Si2ON2 (space group Cmc21), Al on Si's site / ML-r²SCAN with HSE06 band edges (remark: further charges may be stable) / (−1/0) CTL above the VBM 1.28 eV
monoclinic GeSi₂O₆ (space group C2/c), point defect N_{O} / ML-HSE06 hybrid DFT (remark: further charges may be stable) / (−1/0) CTL above the VBM 3.45 eV
tetragonal InCr₅Se₈ (space group P4₁22), point defect V_{In} / ML-r2SCAN meta-GGA (remark: further charges may be stable) / (−1/0) CTL above the VBM 0.17 eV
cubic Ba₃AsH₃ (space group Pm3̄m), point defect As_{H} / ML-DD-RSH-CAM (remark: further charges may be stable) / (−1/0) CTL above the VBM 1.63 eV
monoclinic SrMgB₂O₅ (space group P2₁/c), point defect Al_{Mg} / ML-HSE06 hybrid DFT (remark: further charges may be stable) / (−1/0) CTL above the VBM 5.87 eV
BaHfF6 (space group Cmme), Al on Hf's site / ML-DD-RSH-CAM (remark: further charges may be stable) / (−1/0) CTL above the VBM 4.52 eV
tetragonal Cs₂MgH₄ (space group I4/mmm), point defect V_{H} / ML-HSE06 hybrid DFT (remark: further charges may be stable) / (−1/0) CTL above the VBM 3.89 eV
tetragonal Be₂TeS (space group I4̄2d), point defect Ni_{Be} / ML-r²SCAN with HSE06 band edges (remark: further charges may be stable) / (−1/0) CTL above the VBM 1.86 eV
Sr2GaAlSe5 (space group Cmc21), N on Se's site / ML-r²SCAN+rVV10 with HSE06 band edges (remark: further charges may be stable) / (−1/0) CTL above the VBM 0.96 eV
SrAgP2O7 (space group P3m1), interstitial Sr / ML-r²SCAN with HSE06 band edges (remark: further charges may be stable) / (−1/0) CTL above the VBM 1.94 eV
CdZn4Se5 (space group R3m), Ag on Cd's site / ML-DD-RSH-CAM (remark: further charges may be stable) / (−1/0) CTL above the VBM 0.87 eV
rhombohedral Ba₃ZnPtO₆ (space group R3̄c), point defect Li_{Zn} / ML-r²SCAN with HSE06 band edges (remark: further charges may be stable) / (−1/0) CTL above the VBM 0.80 eV
monoclinic Sr₃Ga₂As₄ (space group C2/c), point defect Mg_{Ga} / ML-HSE06 hybrid DFT (remark: further charges may be stable) / (−1/0) CTL above the VBM 0.00 eV
monoclinic Cu₂Al₂Se₃S (space group C2), point defect Sb_{S} / ML-r²SCAN with HSE06 band edges (remark: further charges may be stable) / (−1/0) CTL above the VBM 1.28 eV
triclinic KNaC₂S₂N₂ (space group P1̄), point defect Nᵢ / ML-r²SCAN with HSE06 band edges (remark: further charges may be stable) / (−1/0) CTL above the VBM 2.46 eV
monoclinic Cd₄Ga₁₁P₁₁Se₄ (space group P2₁/c), point defect Eu_{Ga} / ML-r²SCAN with HSE06 band edges (remark: further charges may be stable) / (−1/0) CTL above the VBM 0.75 eV